Re(0001) deposited on Sr-ended cubic perovskite-structured SrVO3(001) by ML-r2SCAN+rVV10 (remark: this method failed a lab check) => work of interfacial separation per unit area 1.1 J m⁻²
BaSnF6 (space group R-3), Y on Sn's site by ML-DD-RSH-CAM (remark: further charges may be stable) => acceptor ionization energy (0/-) 4.5 eV
calcium magnesium bromide CaMgBr4 (space group F-43m), (331) surface, from the bulk band edges by ML-HSE => ionisation energy 8.3 eV
sodium beryllium fluoride Na3BeF5 (space group I4/mcm) by ML-GGA-PBEsol => formation energy per atom -2.9 eV per atom